Learned estimates of DFT results (not first-principles results).

compound, theory, remark, static relative permittivity εr
"a-Al–Bi–O (25.6 at.% Al, 14.4 at.% Bi and 60 at.% O)", ML-r²SCAN, a learned potential made the glass, 15
a-GeSbSeS (atomic ratio Ge:Sb:Se:S = 11:38:11:40), ML-r²SCAN, a learned potential made the glass, 19
amorphous Ta64Se36 oxide, ML-r²SCAN, a learned potential made the glass, 17
"a-Ti–P–Bi–O (17.7 at.% Ti, 10.6 at.% P, 3.9 at.% Bi and 67.8 at.% O)", ML-r²SCAN, a learned potential made the glass, 17
"a-B–Y–O (26 at.% B, 14 at.% Y and 60 at.% O)", ML-r²SCAN, a learned potential made the glass, 9
a-GeSiSe (atomic ratio Ge:Si:Se = 7:36:57), ML-r²SCAN, a learned potential made the glass, 8
"a-Zn–In–Zr–O (33.9 at.% Zn, 6.9 at.% In, 5 at.% Zr and 54.2 at.% O)", ML-r²SCAN, a learned potential made the glass, 15
"a-SiBN:H (23 at.% Si, 30 at.% B, 7 at.% N and 40 at.% H, 2.153 g/cm3)", ML-r²SCAN, a learned potential made the glass, 12
"a-Ge–Zr–Zn–O (16.4 at.% Ge, 12.5 at.% Zr, 6.8 at.% Zn and 64.4 at.% O)", ML-r²SCAN, a learned potential made the glass, 13
"a-Ta–Al–Si–O (17.1 at.% Ta, 11 at.% Al, 4.2 at.% Si and 67.7 at.% O)", ML-r²SCAN, a learned potential made the glass, 11
"a-In–Ga–Zn–O (26.8 at.% In, 8.2 at.% Ga, 6.2 at.% Zn and 58.8 at.% O)", ML-r²SCAN, a learned potential made the glass, 15
amorphous Sn42Se42Ga16 oxide, ML-r²SCAN, a learned potential made the glass, 11